Estimates for ideal, clean interfaces

| compound | functional | remark | ideal work of separation [J m⁻²] |
|---|---|---|---|
| Pnma MoGe2(100) on Pnma BaI2(001) | ML-predicted r²SCAN+rVV10 | this method failed a lab check: work of separation | 0.64 |
| Fm-3m ZrO2(111) on Fm-3m K2Se(111) | ML-predicted r²SCAN+rVV10 | - | 0.31 |
| cubic NdSe(100) on a hexagonal Ti<sub>2</sub>AlC(0001) substrate | ML-predicted r²SCAN+rVV10 | - | 2.17 |
| trigonal Ti<sub>6</sub>O(10-10) on a CaCu5-type YCo<sub>5</sub>(10-10) substrate | ML-predicted r²SCAN+rVV10 | - | 5.16 |
| face-centered cubic Au(100) on a rhombohedral RbDyO<sub>2</sub>(0001) substrate | ML-predicted r²SCAN+rVV10 | this method failed a lab check: work of separation | 0.52 |
| hexagonal TaB<sub>2</sub>(10-11) on a hexagonal Be(10-11) substrate | ML-predicted r²SCAN+rVV10 | - | 3.09 |
| Imm2 Cu2GeTe3(010) on Fm-3m HfC(100) | ML-predicted r²SCAN+rVV10 | - | 0.94 |
| cubic CuBr(100) on a cubic SrTiO<sub>3</sub>(100) substrate | ML-predicted r²SCAN+rVV10 | - | 0.85 |
| orthorhombic Ag<sub>3</sub>Sn(001) on a face-centered cubic Pt(100) substrate | ML-predicted r²SCAN+rVV10 | - | 3.19 |
| tetragonal Ag<sub>2</sub>BaGeS<sub>4</sub>(100) on a tetragonal CdAs<sub>2</sub>(100) substrate | ML-predicted r²SCAN+rVV10 | - | 0.62 |
| P-3m1 CaO2H2(0001) on P63mc InN(0001)A | ML-predicted r²SCAN+rVV10 | - | 0.59 |
| P63/mmc Nb2GaC(0001) on Cmcm LaRh(010) | ML-predicted r²SCAN+rVV10 | - | 2.79 |
| Fm-3m LuS(100) on Pm-3m SrHg(100) | ML-predicted r²SCAN+rVV10 | - | 1.45 |
| tetragonal MnIr(110) on a pyrochlore-type La<sub>2</sub>Zr<sub>2</sub>O<sub>7</sub>(110) substrate | ML-predicted r²SCAN+rVV10 | this method failed a lab check: work of separation | 1.23 |
| tetragonal FePt(001) on a body-centered cubic V(100) substrate | ML-predicted r²SCAN+rVV10 | - | 5.26 |
| orthorhombic GeSe(100) on an orthorhombic RuP<sub>2</sub>(010) substrate | ML-predicted r²SCAN+rVV10 | - | 0.77 |
| L12 VRh<sub>3</sub>(111) on an orthorhombic FeSe<sub>2</sub>(010) substrate | ML-predicted r²SCAN+rVV10 | this method failed a lab check: work of separation | 2.46 |
| cubic LuS(100) on a monoclinic CuAl(001) substrate | ML-predicted r²SCAN+rVV10 | - | 1.95 |
| M-LiTa<sub>3</sub>O<sub>8</sub>(010) on a hexagonal ZnO(10-10) substrate | ML-predicted r²SCAN+rVV10 | - | 1.73 |
| tetragonal Si<sub>3</sub>Ge(112) [diamond structure (110)] on a cubic Rb<sub>2</sub>S(110) substrate | ML-predicted r²SCAN+rVV10 | - | 0.94 |
| cubic LiBr(100) on a rhombohedral Al<sub>2</sub>O<sub>3</sub>(11-23) substrate | ML-predicted r²SCAN+rVV10 | - | 0.97 |
| hexagonal Be(10-10) on a trigonal Ta<sub>2</sub>C(01-11) substrate | ML-predicted r²SCAN+rVV10 | - | 3.83 |
| Pnma Pt3Ge2(100) on Fm-3m Al(111) | ML-predicted r²SCAN+rVV10 | - | 3.56 |
| Cu(001)/B-terminated Ta<sub>2</sub>B(001) interface | ML-predicted r²SCAN+rVV10 | this method has passed no lab check, and failed one on pairs that react | 3.86 |
| fluorite-type DyH<sub>2</sub>(111) on an orthorhombic CdP<sub>2</sub>(100) substrate | ML-predicted r²SCAN+rVV10 | this method failed a lab check: work of separation | 1.09 |
| orthorhombic NiSi(011) on a B1 KF(100) substrate | ML-predicted r²SCAN+rVV10 | this method failed a lab check: work of separation | 0.59 |
| hexagonal Ti(10-10) on an orthorhombic TiGe<sub>2</sub>(111) substrate | ML-predicted r²SCAN+rVV10 | - | 3.65 |
| I4/mcm Zr2Si(101) on Pnma NiGe(101) | ML-predicted r²SCAN+rVV10 | - | 3.35 |
| TaN(10-11) (P-6m2) on a rhombohedral CuRhO<sub>2</sub>(01-12) substrate | ML-predicted r²SCAN+rVV10 | this method failed a lab check: work of separation | 3.71 |
| face-centered cubic Ag(110) on a hexagonal AuSn(0001) substrate | ML-predicted r²SCAN+rVV10 | - | 2.16 |
| face-centered cubic Ag(110) on a tetragonal Ta<sub>3</sub>B<sub>2</sub>(110) substrate | ML-predicted r²SCAN+rVV10 | - | 2.89 |
| face-centered cubic Ag(111) on a cubic Ni<sub>3</sub>Ge(111) substrate | ML-predicted r²SCAN+rVV10 | - | 2.61 |